The numbers that follow are not calculations or measurements: all are machine-learned estimates of what the specified method would give. Some random noise has been added.

Note on a Ba–N defect pair (Ba(La)–N(i)) in A-La2O3: pair binding energy (energy released on pairing) for neutral defects with ML-estimated HSE is about 1.17 eV.
Modelling the defect in Ge made by adding one Mo atom in an interstitial position to a complex of one vacancy and three Be on adjoining lattice sites with ML-estimated HSE, one finds that the interstitial trapping energy (energy before capture minus energy after, neutral charge states throughout) is 2.5 eV.
In the case of the Bi(0001)/RuB₂(110) boundary decorated with 7.6e14 P atoms per square centimetre (remark: not checked against measurements), the relaxed separation energy per unit area from ML-estimated r²SCAN is 0.3 J/m2.
With exchange and correlation described by ML-estimated HSE, the association energy (neutral pair from neutral constituents, isolated defects minus complex) for the Ptᵢ–V(Ca) center in cubic CaF₂ is 9.6 eV.
